Calculated results with some random noise added

At the approximate r²SCAN level, Sbᵢ migration in diamond-cubic C (q = +1, unpaired electrons: 2) (remark: The final single points moved r2SCAN's barrier by +0.16 eV, so it depends on the k-points, or on which electronic state a run finds; If the spin changes on the way, to 0 unpaired electrons, the barrier in r2SCAN could be as low as 5.20 eV; If the spin changes on the way, to 0 unpaired electrons, the barrier in HSE06 could be as low as 5.27 eV) shows a 3D migration barrier of 6.03 eV.

According to approximate HSE06, Ruᵢ migration in garnet Y₃Al₅O₁₂ (q = +4, unpaired electrons: 2) (remark: In r2SCAN a form with the displaced host atom further from the guest, or the host further rearranged, lies up to 0.2 eV below the lowest compact form) has a 3D migration barrier of 1.74 eV.

At the approximate r²SCAN level, Wᵢ migration in 4H-SiC (q = 0) shows a 2D migration barrier in the (0 0 1) plane of 2.61 eV.

According to approximate HSE06, Beᵢ migration in bixbyite Sc₂O₃ (q = +2) has a 3D migration barrier of 1.77 eV.

At the approximate r²SCAN level, Sᵢ migration in rutile GeO₂ (q = +2) shows a barrier to migration in the [1 1 0] direction of 1.8 eV.

At the approximate HSE06 level, S migration by the interstitial mechanism in LaAlO3 (R-3c) (rhombohedral, charge +2) shows a barrier to migration in the [1 2 -1] direction of 2.43 eV.

According to approximate r²SCAN, Wᵢ migration in rhombohedral YOF (q = +2) (remark: In r2SCAN the search met a form with two or more host atoms on other elements' sites, 3.1 eV under the path's top) has a 2D migration barrier in the (0 0 1) plane of 4.3 eV.

According to approximate r²SCAN, Pt migration by the interstitial mechanism in Si3N4 (P63/m) (β-phase, charge 0) has a barrier to migration in the [0 0 1] direction of 0.43 eV.

According to approximate r²SCAN, O migration by the interstitial mechanism in Ru (P63/mmc) (hcp) has a barrier to migration in the [0 0 1] direction of 1.33 eV.

At the approximate r²SCAN level, Pdᵢ migration in monoclinic HfO₂ (q = +2) shows a 2D migration barrier in the (1 0 0) plane of 3.99 eV.

According to approximate HSE06, Brᵢ migration in zinc-blende ZnTe (q = +1) (remark: The final single points moved r2SCAN's barrier by -0.15 eV, so it depends on the k-points, or on which electronic state a run finds) has a 3D migration barrier of 0.43 eV.

At the approximate HSE06 level, Hᵢ migration in zinc-blende GaP (q = -1) shows a 3D migration barrier of 0.53 eV.